Estimated by a model fitted to DFT

formula & method & remark & W_sep [J/m²] \\
\hline
P4/mmm MnPt(101) on Fmmm Rb2P3(001) & surrogate r²SCAN+rVV10 & this method failed a lab check: work of separation & 0.5 \\
CoPt(100) (P4/mmm)/magnesium pyrovanadate (001) (P-1) interface & surrogate r²SCAN+rVV10 & this method failed a lab check: work of separation & 1.4 \\
P4/mmm FePt(100) on Fm-3m BaO(100) & surrogate r²SCAN+rVV10 & this method failed a lab check: work of separation & 1 \\
zirconium carbide (100) (Fm-3m)/cadmium chloride (0001) (R-3m) interface & surrogate r²SCAN+rVV10 & this method failed a lab check: work of separation & 0.4 \\
Fdd2 PtF4(100) on P4/nmm LaOCl(001) & surrogate r²SCAN+rVV10 & - & 1 \\
P63/mmc Ti3AlC2(0001) on Fdd2 Au2O3(010) & surrogate r²SCAN+rVV10 & this method failed a lab check: work of separation & 8.6 \\
tantalum disilicide (0001) (P6422)/praseodymium oxytelluride (101) (I4/mmm) interface & surrogate r²SCAN+rVV10 & this method failed a lab check: work of separation & 1.1 \\
SrZnF4(112) (I41/a)/thorium diselenide (001) (Pnma) interface & surrogate r²SCAN+rVV10 & - & 1.2 \\
Hf3AlN(001) (Cmcm)/gallium selenide (0001) (P63/mmc) interface & surrogate r²SCAN+rVV10 & this method failed a lab check: work of separation & 1.2 \\
P42/mnm SnO2(110) on Pmn21 AgCd2GaS4(010) & surrogate r²SCAN+rVV10 & - & 1.2 \\
HoRh(110) (Pm-3m)/copper cadmium tin sulfide (001) (I-42m) interface & surrogate r²SCAN+rVV10 & this method failed a lab check: work of separation & 2.1 \\
nickel subsulfide (10-11) (R32)/nickel antimonide (0001) (P63/mmc) interface & surrogate r²SCAN+rVV10 & - & 2.4 \\